Estimated by a model fitted to DFT

1. Hf (0001) on TaB (101): ML-predicted r2SCAN+rVV10 (remark: this method has passed no lab check, and failed one on pairs that react) work of separation (WoS) 4.3 J/m^2
2. B2 ErMg (100) covered by fluorite-type NiSi₂ (110): ML-predicted r2SCAN+rVV10 work of interfacial separation 3.34 J/m^2
3. trigonal AgScSe₂ (10-10) covered by CrB-type TaB (010): ML-predicted r2SCAN+rVV10 (remark: this method failed a lab check: work of separation) work of interfacial separation 2.7 J/m^2
4. tetragonal TiAl (110) covered by orthorhombic Y₃Ge₅ (001): ML-predicted r2SCAN+rVV10 work of interfacial separation 3.24 J/m^2
5. cubic ZrIr₃ (100) covered by α-Pt₂Si (100): ML-predicted r2SCAN+rVV10 work of interfacial separation 4.1 J/m^2
6. AlB2-type ThNi₂ (0001) covered by CsCl-type HoHg (100): ML-predicted r2SCAN+rVV10 work of interfacial separation 3.71 J/m^2
7. Fm-3m ZrB12(100) on R-3c Ti2O3(01-12): ML-predicted r2SCAN+rVV10 work of interfacial separation 2.71 J/m^2
8. hexagonal GaN (0001)B covered by cubic SrTl (111): ML-predicted r2SCAN+rVV10 (remark: this method failed a lab check: work of separation) work of interfacial separation 2.62 J/m^2
9. ZrSi2-type HfGe₂ (010) covered by cubic ZrRh₃ (110): ML-predicted r2SCAN+rVV10 work of interfacial separation 4.7 J/m^2
10. Zn (0001) on LiYF₄ (101): ML-predicted r2SCAN+rVV10 (remark: this method failed a lab check: a work of adhesion's change between two substrates) work of separation (WoS) 0.3 J/m^2
11. cubic MgRh₂O₄ (110) covered by fcc Au (110): ML-predicted r2SCAN+rVV10 (remark: this method failed a lab check: work of separation) work of interfacial separation 2.07 J/m^2
12. hexagonal LaZn₅ (10-10) covered by orthorhombic Zr₂Se (010): ML-predicted r2SCAN+rVV10 work of interfacial separation 2.46 J/m^2